Ge1−xSnx (x = 0.03125)/HgxMg1−xS (x = 0.3125) on a (001) Si0.75Ge0.25 substrate by ML-HSE06 with spin–orbit coupling (remark: this method failed a lab check) -> hole barrier from the first layer into the second 2.18 eV
ZrTa3C4(01-18) slab (No. 166) by an ML model of the study of adsorption in HSE06 (starting from r2SCAN's structures) -> adsorption energy of O by HSE06 -0.09 eV
GdOF (No. 129), gadolinium self-interstitial by ML-DD-RSH-CAM (remark: further charges may be stable) -> transition level above valence band (+1/0) 6.31 eV
MgS/InxAl1−xP (x = 0.625) on a (001) GaAs substrate by ML-HSE06 with spin–orbit coupling (remark: this method failed a lab check) -> electron barrier from the first layer into the second -0.24 eV
Ca3Pd2Si2(201) slab (No. 57) by ML-RPBE -> adsorption energy of O by RPBE -1.89 eV
HfCoLaZn (No. 216) by ML-DFT-r2SCAN -> formation energy -0.08 eV/atom
F12Zr4O(CO3)8Cl3 (No. 2) by ML-r2SCAN+U -> formation energy -2.12 eV/atom
c-BN(110)/Y interface by ML-r2SCAN with HSE06 band edges (remark: this method failed a lab check) -> electron barrier 2.96 eV
CaAuP(10-10) slab (No. 194) by ML-RPBE -> adsorption energy of H by RPBE -0.05 eV
LiZnInS3 (No. 160), neutral sulfur monovacancy, S-rich by ML-r2SCAN+rVV10 -> formation energy 2.85 eV
monolayer SnSe2 on Ta(110) by ML-r2SCAN+rVV10 -> unrelaxed work of separation 6.90 J/m²
Gd3Y3CrO12 (No. 164), at 300 K by ML-DFT-r2SCAN -> isotopically pure lattice thermal conductivity 2.59 W/(m K)
Li3Pt4Al (No. 229) by ML-DFT-r2SCAN -> plasma frequency 6.73 eV
NaMnPaS4 (No. 74), Mn–S exchange defect, charge: 0 by ML-r2SCAN+rVV10 -> energy to exchange two nearby atoms 4.71 eV
LaAlO3 (No. 62), oxygen vacancy diffusion, ion charge: -2, path: the easiest by ML-HSE06 on a learned potential's paths -> migration barrier 0.45 eV
NbFe2IrRu2 (F-43m), (331) surface by ML-DFT-PBEsol -> work function 4.57 eV
amorphous In2O3-SiO2-WO3 (molar ratio 27.4:52.2:20.4) by ML-r2SCAN+rVV10 (remark: a learned potential made the glass) -> Young's modulus 72 GPa
amorphous S58Te28As14 by an ML model of a learned potential -> density 3.67 g/cm³
LiSn2N3 (Cmc21) by ML-DFT-r2SCAN -> formation energy -0.13 eV/atom
YHf6N9 (No. 148), hafnium on the nitrogen site by ML-r2SCAN with HSE06 band edges (remark: further charges may be stable) -> transition level above valence band (+1/0) 2.39 eV
Fe2PRu (Fm-3m), (331) surface by ML-DFT-r2SCAN -> surface energy 1.61 J/m2
Ir(111)/PbF2(110) interface by ML-r2SCAN+rVV10 with HSE06 band edges -> electron barrier 2.93 eV
ordered SiSe1.5S0.5 (No. 8), antimony-for-selenium substitution by ML-r2SCAN+rVV10 with HSE06 band edges (remark: further charges may be stable) -> transition level above valence band (0/-1) 1.97 eV
Os2Si3 (No. 60), nitrogen-for-silicon substitution by ML-r2SCAN with HSE06 band edges (remark: further charges may be stable) -> transition level above valence band (0/-1) 0.87 eV
La2HfCu2Au4 (No. 189) by ML-DFT-r2SCAN -> predicted band gap 0.00 eV
Ge(111)/Sc5Sn3 interface by ML-DFT-r2SCAN -> interface energy -0.30 J/m²
F-43m InSb(100)/Fm-3m NbN(100) by ML-r2SCAN+rVV10 (remark: this method failed a lab check) -> work of separation 0.96 J/m²
RhSi4 (P3121), (01-12) surface by ML-DFT-r2SCAN -> work function 4.70 eV
4H-SiC(0001)/WIr3 interface by ML-DFT-r2SCAN -> interface energy 0.96 J/m²
Fe(110) on MgTiO3(0001) (ilmenite structure) by ML-r2SCAN+rVV10 (remark: this method failed a lab check) -> work of separation 1.16 J/m²
I4/mmm Pr2O2Te(102) on P4mm BaTiO3(100) by ML-r2SCAN+rVV10 with HSE06 band edges (remark: 4f levels left out) -> valence offset (film less substrate) 2.53 eV
Pr9Te8Ir3Se4(10-17) slab (No. 160) by ML-r2SCAN+rVV10 -> surface energy 0.85 J/m2